# A fitted model's guesses

* CdIn3Te7As3 (space group P4/mmm): ML-r2SCAN+rVV10 (remark: without LO-TO splitting) top zone-centre optical mode 176 cm^-1
* InZrSbO6 (space group P321): ML-r2SCAN (remark: without LO-TO splitting) top zone-centre optical mode 741 cm^-1
* Cs2B12H12 (space group P4/mmm): ML-r2SCAN (remark: without LO-TO splitting) top zone-centre optical mode 2685 cm^-1
* Na2Ge2S5 (space group Cmcm): ML-r2SCAN+rVV10 (remark: without LO-TO splitting) top zone-centre optical mode 457 cm^-1
* Mg2VCo12Sb8P (space group Cmmm): ML-r2SCAN (remark: without LO-TO splitting) top zone-centre optical mode 368 cm^-1
* Ba10ZnNiO12 (space group P1): ML-r2SCAN (remark: without LO-TO splitting) top zone-centre optical mode 518 cm^-1
* Cs2KIrF6 (space group Fm-3m): ML-r2SCAN (remark: without LO-TO splitting) top zone-centre optical mode 542 cm^-1
* C16H14ClNO4 (space group P-1): ML-r2SCAN+rVV10 (remark: without LO-TO splitting) top zone-centre optical mode 3165 cm^-1